Surrogate-model predictions

| crystal | space group | system | method | remark | result |
|---|---|---|---|---|---|
| diamond | - | antimony on the carbon site beside a Br_C substitution | ML-predicted HSE06 | shallow levels aren't counted | transition level above valence band (+2/+1) 1.81 eV |
| w-AlN | - | Ca_Al-Mn_Al complex | ML-estimated HSE06 | shallow levels aren't counted | -1/-2 charge-state transition energy above the VBM 3.11 eV |
| monoclinic ZrO2 | P21/c | one N atom in an interstitial position and an extra H atom between lattice sites on neighbouring sites | surrogate HSE06 | shallow levels aren't counted | transition level above valence band (+3/+2) 1.72 eV |
| zinc-blende ZnTe | - | substitutional Mo on the Zn site with a single Ni interstitial as its nearest neighbour | ML-estimated HSE06 | shallow levels aren't counted | +2/+1 ionization level above the VBM 0.29 eV |
| θ-Al2O3 | - | O at an interstitial site in the first coordination shell of F at a site normally held by O | ML-estimated HSE06 | shallow levels aren't counted | ε(+2/+1) referenced to the valence band edge 0.25 eV |
| BN | F-43m | O substituting for N paired with Sr in place of one B atom | estimated HSE06 | shallow levels aren't counted | +2/+1 charge-state transition energy above the VBM 0.07 eV |
| cubic GaAs | - | Be on the Ga site paired with Na at a Ga site | ML-estimated HSE06 | shallow levels aren't counted | thermodynamic charge transition level (-1/-2) from the valence band 0.4 eV |
| 2H-WS2 | - | C on S's site next to Zn on W's site | surrogate HSE06 | shallow levels aren't counted | ε(-2/-3) above the valence band maximum 1.38 eV |
| wurtzite GaN | - | 1NN complex of a single Sr atom replacing Ga with substitutional As on the N site | ML-predicted HSE06 | shallow levels aren't counted | +4/+3 level relative to the VBM 0.24 eV |
| 2H-MoS2 | - | complex of a Nb_Mo substitution and Ti at a Mo site | ML-estimated HSE06 | shallow levels aren't counted | position of the -1/-2 level above the VBM 0.61 eV |
| Si2N2O | Cmc21 | complex of an Al atom occupying a Si site and Li in place of one Si atom | estimated HSE06 | shallow levels aren't counted | transition level above valence band (+1/0) 0.53 eV |
| hexagonal GeO2 | - | Li interstitial beside Ba replacing a Ge atom | ML-HSE06 | shallow levels aren't counted | 0/-1 charge-state transition energy above the VBM 2.1 eV |